ML estimates

ML-HSE06 predicts that the (10$\bar{1}$) surface plane of Na$_{2}$Cr$_{2}$O$_{7}$ (P$\bar{1}$) (from the bulk band edges) has an ionization potential of 8.7 eV.